Learned estimates of DFT results for materials that may not exist (not calculations).

ML-r2SCAN+rVV10 with HSE06 band edges predicts that the Cu3Au(111)–tin dioxide (110) interface has a Schottky barrier height for electrons of -0.15 eV.
ML-r2SCAN+rVV10 with HSE06 band edges predicts that Ir(111) on Sc2Si2O7(110) (thortveitite structure) has a Schottky barrier height for electrons of 2.47 eV.
ML-r2SCAN+rVV10 with HSE06 band edges predicts that the palladium(001)–corundum-type alumina(0001) interface has a Schottky barrier height for electrons of 5.66 eV.
ML-r2SCAN+rVV10 with HSE06 band edges gives the iron(110)–BaO-terminated barium zirconate (001) interface a Schottky barrier height for electrons of 1.06 eV.
ML-r2SCAN+rVV10 with HSE06 band edges predicts that Ir(001) on MgSiN2(100) (β-NaFeO2 structure) has a Schottky barrier height for electrons of 3.47 eV.
ML-r2SCAN+rVV10 with HSE06 band edges gives the palladium(001)–gallium nitride (11−20) interface a Schottky barrier height for electrons of 1.63 eV.
ML-r2SCAN+rVV10 with HSE06 band edges predicts that the thallium(0001)–lithium fluoride (110) interface has a Schottky barrier height for electrons of 5.68 eV.
ML-r2SCAN+rVV10 with HSE06 band edges gives the titanium aluminide (101)–sodium tantalate (001) interface a Schottky barrier height for electrons of -0.04 eV.
ML-r2SCAN+rVV10 with HSE06 band edges predicts that Li(110) on MgWO4(010) (wolframite structure) has a Schottky barrier height for electrons of 0.42 eV.
ML-r2SCAN+rVV10 with HSE06 band edges gives the gallium(010)–beryllium oxide (10−10) interface a Schottky barrier height for electrons of 5.27 eV.
ML-r2SCAN+rVV10 with HSE06 band edges predicts that the nickel(001)–lithium phosphate (110) interface has a Schottky barrier height for electrons of 4.45 eV.
ML-r2SCAN+rVV10 with HSE06 band edges predicts that the silver(001)–tin dioxide (101) interface has a Schottky barrier height for electrons of -0.12 eV.
ML-r2SCAN+rVV10 with HSE06 band edges predicts that RuAl(110) on TeO2(101) (paratellurite structure) has a Schottky barrier height for electrons of 1.75 eV.
ML-r2SCAN+rVV10 with HSE06 band edges predicts that the titanium(0001)–aluminum fluoride (11−20) interface has a Schottky barrier height for electrons of 3.15 eV.
ML-r2SCAN+rVV10 with HSE06 band edges gives the osmium(0001)–zinc metatitanate (10−14) interface a Schottky barrier height for electrons of 1.64 eV.
ML-r2SCAN+rVV10 with HSE06 band edges gives the scandium trialuminide (111)–lithium phosphate (110) interface a Schottky barrier height for electrons of 4.00 eV.
ML-r2SCAN+rVV10 with HSE06 band edges predicts that the vanadium(110)–scandium phosphate (100) interface has a Schottky barrier height for electrons of 1.91 eV.
ML-r2SCAN+rVV10 with HSE06 band edges gives the cobalt(0001)–polar orthorhombic hafnia-type hafnium oxide (110) interface a Schottky barrier height for electrons of 2.76 eV.
ML-r2SCAN+rVV10 with HSE06 band edges predicts that the gold(111)–magnesium orthosilicate (100) interface has a Schottky barrier height for electrons of 4.39 eV.
ML-r2SCAN+rVV10 with HSE06 band edges predicts that CuZn(110) on YVO4(100) (zircon structure) has a Schottky barrier height for electrons of 0.36 eV.
ML-r2SCAN+rVV10 with HSE06 band edges gives CoAl(110) on TiO2(110) (rutile structure) a Schottky barrier height for electrons of 0.36 eV.
ML-r2SCAN+rVV10 with HSE06 band edges gives the tin(100)–lithium fluoride (001) interface a Schottky barrier height for electrons of 6.21 eV.
ML-r2SCAN+rVV10 with HSE06 band edges predicts that the tantalum(110)–K-terminated potassium magnesium fluoride (001) interface has a Schottky barrier height for electrons of 2.92 eV.
ML-r2SCAN+rVV10 with HSE06 band edges gives the rhenium(0001)–tin dioxide (100) interface a Schottky barrier height for electrons of -0.19 eV.
ML-r2SCAN+rVV10 with HSE06 band edges gives the aluminum(001)–scandium disilicate (110) interface a Schottky barrier height for electrons of 1.38 eV.
ML-r2SCAN+rVV10 with HSE06 band edges gives the palladium(111)–calcium oxide (001) interface a Schottky barrier height for electrons of 3.23 eV.
ML-r2SCAN+rVV10 with HSE06 band edges predicts that the chromium(110)–lanthanum oxychloride (001) interface has a Schottky barrier height for electrons of 1.39 eV.
ML-r2SCAN+rVV10 with HSE06 band edges gives the gold(111)–Ca-terminated calcium stannate (010) interface a Schottky barrier height for electrons of 1.62 eV.
ML-r2SCAN+rVV10 with HSE06 band edges predicts that the palladium(111)–potassium magnesium fluoride (110) interface has a Schottky barrier height for electrons of 4.14 eV.
ML-r2SCAN+rVV10 with HSE06 band edges gives the copper(111)–potassium tantalate (110) interface a Schottky barrier height for electrons of -0.35 eV.
ML-r2SCAN+rVV10 with HSE06 band edges predicts that the ruthenium aluminide (110)–lithium metasilicate (100) interface has a Schottky barrier height for electrons of 3.16 eV.
ML-r2SCAN+rVV10 with HSE06 band edges predicts that AgMg(110) on CaO(001) (rock salt structure) has a Schottky barrier height for electrons of 2.25 eV.